Predictions of a model fitted to DFT for known or invented materials (not simulated directly)

With ML-HSE06, we obtain for the v_F defect in cubic ScLiCs2F6 (Fm-3m, cubic) (remark: further charges may be stable) a (+/0) thermodynamic transition level above the valence band edge of 7.15 eV.
Calculations on VIr3 on c-BN(110) with ML-r2SCAN yield an interface energy of 4.14 J/m^2.
With ML-r2SCAN+rVV10, we obtain for amorphous Si68Ti32 oxynitride with 30% N (remark: a learned potential made the glass) a dens. of 2.96 g/cm³.
With ML-r2SCAN+rVV10, we obtain for amorphous TaMgAlOx (Ta:Mg:Al = 72:17:11) (remark: a learned potential made the glass) a Young's modulus of 100 GPa.
Calculations on amorphous AlGeTaOx (Al:Ge:Ta = 74:23:3) with ML-r2SCAN+rVV10 (remark: a learned potential made the glass) yield a dens. of 3.82 g/cm³.
Calculations on ZnF2(100) (P42/mnm) deposited on MgAl2O4(110) (Fd-3m) with ML-r2SCAN+rVV10 (remark: this method failed a lab check) yield a work of separation of 2.11 J/m^2.
Calculations on rhombohedral Ti2Mn2LaBa3O12 (R-3m, rhombohedral) with ML-r2SCAN+U yield a shear modulus G of 101 GPa.
Calculations on a tetragonal ZnSc2La(103) slab (P4/mmm, tetragonal) with ML-r2SCAN yield a vacuum work function of 3.24 eV.